Output of a DFT surrogate for possibly hypothetical materials.

According to ML-r2SCAN and HSE06, RuNiF$_6$ (R$\bar{3}$) has a static relative permittivity of 5.27.
According to ML-r2SCAN+U, with PBEsol+U's ε∞, FeZr$_4$Ge$_2$TaO$_{16}$ (C2/m) has a static relative permittivity of 32.0.
According to ML-r2SCAN meta-GGA, NaLi7Nb8O24 (R3c) has a static relative permittivity of 40.2.
At the ML-HSE06 hybrid DFT level, Be$_2$Mg$_2$CN$_4$ (P6$_3$/mmc) shows a static relative permittivity of 8.8.
According to ML-r2SCAN+U+rVV10 and HSE06, In$_2$Mn$_3$Rb$_3$I$_{15}$ (R3) has a static relative permittivity of 7.7.
According to ML-r2SCAN meta-GGA, TiZr$_2$O$_6$ (C2) has a static relative permittivity of 28.0.
According to ML-r2SCAN and r2SCAN+rVV10, TaK$_3$Te$_4$ (Pmmm) has a static relative permittivity of 8.0.
At the ML-r2SCAN meta-GGA level, rubidium trifluorocadmate (RbCdF$_3$) (Pnma) shows a static relative permittivity of 7.9.